Estimates for ideal, clean interfaces

trigonal La2O3(0001) on a NdAlO3(0001) substrate was studied in ML-r2SCAN+rVV10, where its work of separation equals 1.5 J/m².

Within ML-r2SCAN+rVV10, β-Co(100) on a CoSn2(100) substrate is found to have a work of separation of 2.2 J/m².